Task: estimate the ML-r²SCAN+rVV10 result for the SnO$_{2}$(100)/CuZn(110) interface (remark: this method failed a lab check).
Answer: contact angle θ 101 degrees

Q: What does ML-r²SCAN+rVV10 shifted to the HSE06 gap give for Pb$_{2}$TiSe$_{4}$ (P2$_{1}$/c, #14)?
A: The direct absorption coefficient at 589 nm is 1.9 per μm.